These calculated values have been blurred a little, so none is exact.

For the segregation energy from bulk InP of Sb in place of As or P at the interface of In0.5Al0.5As on InP(001) (1.43×10¹⁴ per cm²), approximate r2SCAN meta-GGA yields about -0.03 eV.
Property: complex binding energy (energy cost of separating the pair) for neutral pair from neutral constituents; system: the Cu_Ga–Mg_Ga center in ZB gallium arsenide; approximate HSE06 hybrid DFT value: -0.3 eV.
Result for substitutional B on the Ga or In site at the In0.5Ga0.5As/InP(001) heterointerface (0.72×10¹⁴ per cm²), approximate r2SCAN meta-GGA level, segregation energy from bulk In0.5Ga0.5As: -0.31 eV.
The predicted complex binding energy (energy cost of separating the pair) for Fermi level at the conduction band minimum for the Ga_Zn–Mg_Zn center in zincite (zinc oxide), using approximate HSE06 hybrid DFT, is about 0.03 eV.
For reference, the approximate HSE06 hybrid DFT complex binding energy (energy cost of separating the pair) for neutral pair from neutral constituents for the Mg_Ga–Zn_Ga center in beta-gallium oxide (C2/m, no. 12) is about 0.23 eV.
For the Br interstitial at the interface between the Ge layer and the underlying Si0.25Ge0.75(001) (1.59×10¹⁴ per cm²) (remark: the alloy is an ordered stand-in), the segregation energy from bulk Si0.25Ge0.75 expected from approximate r2SCAN meta-GGA is about -0.07 eV.
In approximate dielectric-dependent hybrid with spin–orbit coupling, the hole barrier from the first layer into the second layer associated with the interface of LaAl0.25Y0.75O3 with La0.5Bi0.5InO3 (substrate: La0.5Bi0.5InO3(001)) is about -0.34 eV.
We consider W on Hf's site next to Zr on Hf's site in monoclinic HfO2 (P21/c), for which the approximate HSE06 hybrid DFT (0/1-) CTL below the CBM is about 0.89 eV.
Q: What is the approximate r2SCAN meta-GGA Qd for vacancy-mediated Cu diffusion on the Ti sublattice in titanium (P6_3/mmc, no. 194, hcp)? A: about 2.5 eV.
When Pt alloyed with Ge (T = 650 K) is treated with approximate r2SCAN meta-GGA, the Gibbs energy of GB segregation is -0.87 eV.
In the approximate r²SCAN+rVV10 with HSE06 band edges description of a MoB (001) contact on cubic C (100) (remark: this method failed a lab check: a barrier's change between two metals on one substrate), the p-type Schottky barrier is 1.48 eV.
